Machine-learning estimates for real and hypothetical materials (not first-principles results):

[an ML model of a dielectric-dependent hybrid + SOC] LaAlO3/Sr0.5Ca0.5TiO3 heterostructure on NdGaO3(001) (remark: this method failed a lab check): VBM of the first layer relative to the second layer = -0.1 eV
[an ML model of a dielectric-dependent hybrid + SOC] K0.5Ag0.5TaO3/K0.5Na0.5Ta0.25Nb0.75O3 on NaTaO3(001) (remark: this method failed a lab check): VBM of the first layer relative to the second layer = 0.4 eV